The (113) facet of WTi3 (space group Cmme, no. 67) was studied in ML-r2SCAN meta-GGA, where its electron work function equals 4.1 eV.
Within ML-r2SCAN meta-GGA, a Mo3Si/CdS(10-10) stack is found to have an interfacial energy of 1.4 J m⁻².
amorphous Sn65Al35 oxide was studied in ML-r2SCAN+rVV10 (remark: a learned potential made the glass), where its E-modulus equals 144 GPa.
tantalum-antimony-tellurium-sulfur glass (34 at.% Ta, 4 at.% Sb, 5 at.% Te and 57 at.% S) was studied in an ML model of a learned potential, where its volumetric mass density equals 5.4 g cm⁻³.